AlGa₂Sb₃ (Cc, no. 9), Zn substituting for Ga
functional: ML-HSE06 hybrid DFT
remark: further charges may be stable
transition level above valence band (0/-1): 0.0 eV

Ge₃Y₂Zn(001) slab (I4̄m2, no. 119)
functional: ML-RPBE
adsorption energy of CO by RPBE: -0.6 eV

C₁₅H₁₃ClN₄O (P1̄, no. 2), native O interstitial, at the chemical potential limit most favorable to the defect
functional: ML-r2SCAN with HSE06 band edges
remark: further charges may be stable
formation energy with Fermi level in mid gap: 1.5 eV

CdCl₁₃I₃Mn₇ (Cmme, no. 67)
functional: ML-r2SCAN+U+rVV10
predicted band gap: 3.1 eV

amorphous Si51B28K21 oxide
functional: ML-r2SCAN+rVV10
remark: a learned potential made the glass
Young's modulus: 35 GPa

K8ZrTiS8 (P-1)
functional: ML-r2SCAN meta-GGA
electronic permittivity by r2SCAN: 3.4

SrP2 (Pna21), P vacancy
functional: ML-HSE06 hybrid DFT
remark: further charges may be stable
transition level above valence band (0/-1): 1.3 eV

FrLaTe₄ (P4/nbm, no. 125)
functional: ML-HSE06 hybrid DFT
predicted band gap: 1.0 eV